Surrogate-model predictions

When Ga occupying one Zn site and the Sn-on-Zn substitution side by side in wurtzite ZnO is calculated with estimated HSE06, the binding energy (positive if they attract) (Ga_Zn(+1) + Sn_Zn(+2) → Ga_Zn–Sn_Zn(+3)) is -0.85 eV. When the As interstitial with charge +1 in anatase TiO2 is calculated with estimated HSE06, the diffusion barrier is 1.08 eV. When phosphorus in place of one lanthanum atom beside a Mg_La substitution in hexagonal La2O3 [P-3m1] is calculated with ML-predicted HSE06 (remark: shallow levels aren't counted), the thermodynamic -3/-4 level above the valence band is 4.93 eV. When a nearest-neighbor pair of a manganese atom at an interstitial site and a Fe_i interstitial in diamond cubic Si is calculated with ML-estimated HSE06, the binding energy (positive if they attract) (Fe_i(0) + Mn_i(0) → Fe_i–Mn_i(0)) is 0.57 eV. When Ga on Zn's site next to Si on Zn's site in zinc-blende ZnS is calculated with ML-estimated HSE06, the binding energy of the +3 complex is -0.71 eV. We ran ML-predicted HSE06 on the nearest-neighbour configuration of the As-on-O substitution and a single Na atom replacing Ge in rutile GeO2 (remark: shallow levels aren't counted) and found that its ε(+2/+1) − E_V is 1.62 eV. We ran estimated HSE06 on the first-neighbour pair formed by Te on the P sublattice and one C atom in place of a host Ga atom in zinc-blende GaP and found that its binding energy (attraction positive) for C_Ga(+1) + Te_P(+1) → C_Ga–Te_P(+2) is -0.04 eV. We ran ML-HSE06 hybrid DFT on the complex formed by a vanadium interstitial defect and a substitutional Zr impurity at the Hf site in monoclinic HfO2 (remark: shallow levels aren't counted) and found that its (+/2+) defect level above the top of the valence band is 3.25 eV. When I on P's site next to Mg on In's site in cubic InP [F-43m] is calculated with ML-HSE06, the binding energy (positive if they attract) (I_P(+2) + Mg_In(-1) → I_P–Mg_In(+1)) is 0.92 eV. We ran ML-predicted HSE06 on the Ga_Si-Te_O complex in α-quartz SiO2 [P3221] and found that its complex binding energy, Ga_Si(+1) + Te_O(+2) → Ga_Si–Te_O(+3) is 4.66 eV. We ran ML-predicted r2SCAN on Br_i^-1 in Ge (diamond-cubic) and found that its migration barrier is 1.15 eV. When a complex of interstitial nickel and interstitial tungsten in 2H-WSe2 [P63/mmc] is calculated with estimated HSE06 (remark: shallow levels aren't counted), the energy of the +2/+1 transition above the valence band top is 0.65 eV. We ran ML-HSE06 on Be replacing a Hf atom paired with N replacing an O atom in HfZrO4 [Pc] (an ordered alloy) and found that its binding energy (positive if they attract) (Be_Hf(-2) + N_O(+2) → Be_Hf–N_O(0)) is 2.14 eV. We ran estimated HSE06 on the nearest-neighbour configuration of O at a site normally held by N and interstitial Li in wurtzite GaN (remark: shallow levels aren't counted) and found that its E_C − ε(+2/0) is 0.11 eV. When Ni on the Si sublattice with an extra H atom between lattice sites as its nearest neighbour in 4H-SiC is calculated with ML-predicted HSE06 (remark: shallow levels aren't counted), the +1/0 level relative to the VBM is 0.36 eV. When a Ga atom occupying a Cd site paired with Ti in place of one Cd atom in zinc-blende CdTe is calculated with ML-predicted HSE06, the fixed-charge binding energy (q = +1) is 0.1 eV.